Properties predicted by machine learning:

[ML-DFT-r2SCAN] crystalline HfPtC2 electrode on amorphous HfO2 (remark: a learned potential made the glass; this method failed a lab check): WF_eff = 4.35 eV